La3Zn12In10Sn5 in I-4m2 by ML-DFT-r2SCAN => single-crystal elastic constant C33 92 GPa
triclinic Se₁₆H₂₂Sc₃N₂O₂₀P₄ in P-1 by ML-r2SCAN+rVV10 => single-crystal elastic constant C33 46 GPa
triclinic C₁₂H₂₀N₁₂Li₂NiO₁₈ in P-1 by ML-r2SCAN+rVV10 => single-crystal elastic constant C33 57 GPa
Sr2MgGa2N4 in R-3m by ML-DFT-r2SCAN => single-crystal elastic constant C33 245 GPa
monoclinic La₃Mg₇Br₄ in C2/m by ML-DFT-r2SCAN => single-crystal elastic constant C33 62 GPa
tetragonal Y₅P₄V in P4/mmm by ML-DFT-r2SCAN => single-crystal elastic constant C33 171 GPa
tetragonal SeCoIrHf₂ in I-4m2 by ML-DFT-r2SCAN => single-crystal elastic constant C33 203 GPa
orthorhombic La₂Mo₂O₇ in Pnnm by ML-r2SCAN+U => single-crystal elastic constant C33 258 GPa
orthorhombic LaPrMnMoO₈ in Cmmm by ML-r2SCAN+U => single-crystal elastic constant C33 342 GPa
triclinic ZnAs₄O₁₁ in P-1 by ML-DFT-r2SCAN => single-crystal elastic constant C33 217 GPa
HfTa4Ir5 in P4/mmm by ML-DFT-r2SCAN => single-crystal elastic constant C33 448 GPa
orthorhombic Y₁₂Ni₁₃BiSb in Immm by ML-r2SCAN+rVV10 => single-crystal elastic constant C33 142 GPa
Co2Sn3Se3 in R-3 by ML-DFT-r2SCAN => single-crystal elastic constant C33 170 GPa
trigonal Sc₆TaB₂Rh₁₀W in P3m1 by ML-DFT-r2SCAN => single-crystal elastic constant C33 292 GPa
GdZrO4 in P-1 by ML-r2SCAN+U => single-crystal elastic constant C33 224 GPa
TiNiP2 in P4/nmm by ML-DFT-r2SCAN => single-crystal elastic constant C33 278 GPa
Y12MgRu6Rh3 in I-4m2 by ML-DFT-r2SCAN => single-crystal elastic constant C33 135 GPa
Co3Sn12Hg2Ge3Se3 in Pbca by ML-DFT-r2SCAN => single-crystal elastic constant C33 114 GPa
orthorhombic Ba₂₄La₁₆Mg₁₀Zn₅ in Immm by ML-DFT-r2SCAN => single-crystal elastic constant C33 31 GPa
tetragonal MgY₂AlN in P4/mmm by ML-DFT-r2SCAN => single-crystal elastic constant C33 186 GPa
hexagonal CaHfAg₂Al₂ in P-6m2 by ML-DFT-r2SCAN => single-crystal elastic constant C33 93 GPa
TiGeSb in Pnma by ML-r2SCAN+rVV10 => single-crystal elastic constant C33 201 GPa
trigonal Sc₂AgPH₂Se₇ in P3m1 by ML-DFT-r2SCAN => single-crystal elastic constant C33 39 GPa
orthorhombic Ca₃Zn in Pnma by ML-DFT-r2SCAN => single-crystal elastic constant C33 33 GPa